Estimated by a model fitted to DFT

AlTi4N3(0001)/FeAs2(001) junction; ML-r2SCAN+rVV10 (remark: this method failed a lab check: work of separation); work of separation: 4.53 J/m²
P63/mmc InSe(0001) on I4/mmm La2O2Te(101); ML-r2SCAN+rVV10; work of separation: 0.38 J/m²
LaRh(010)/CuInSe2(110) junction; ML-r2SCAN+rVV10 (remark: this method failed a lab check: work of separation); work of separation: 1.37 J/m²
PdCu3(110)/FeAl6(100) junction; ML-r2SCAN+rVV10; work of separation: 3.98 J/m²
RuAl(110)–anti-rutile-structured Ti2N(111) interface; ML-r2SCAN+rVV10 (remark: this method has passed no lab check, and failed one on pairs that react); work of separation: 3.66 J/m²
Pm-3m FeRh(100) on I4/mcm Cr5B3(112); ML-r2SCAN+rVV10; work of separation: 5.36 J/m²
Bi(0001)/FeAs2(010) junction; ML-r2SCAN+rVV10 (remark: this method failed a lab check: work of separation); work of separation: 0.48 J/m²
Mo3B2(110)/Ba2ZnN2(001) junction; ML-r2SCAN+rVV10 (remark: this method failed a lab check: work of separation); work of separation: 1.85 J/m²
V3Ge(100)/AgSbF6(100) junction; ML-r2SCAN+rVV10 (remark: this method failed a lab check: work of separation); work of separation: 2.04 J/m²
Al3Sc(111)–orthorhombic perovskite-structured LaGaO3(120) interface; ML-r2SCAN+rVV10 (remark: this method failed a lab check: a work of adhesion's change between two substrates); work of separation: 1.57 J/m²
NbRu(101)/Co2Al9(001) junction; ML-r2SCAN+rVV10; work of separation: 4.04 J/m²
Ti5Si4(101)/Ir(110) junction; ML-r2SCAN+rVV10; work of separation: 5.8 J/m²
Re(0001)/MnPt(001) junction; ML-r2SCAN+rVV10; work of separation: 4.53 J/m²
Au(100)/cubic CuI(100) junction; ML-r2SCAN+rVV10 (remark: this method failed a lab check: work of separation); work of separation: 1.02 J/m²
P63/mmc Zr(10-10) on P4132 Nb3Al2C(100); ML-r2SCAN+rVV10; work of separation: 4.5 J/m²
LaMg3(111)/OsP2(001) junction; ML-r2SCAN+rVV10 (remark: this method failed a lab check: work of separation); work of separation: 3.4 J/m²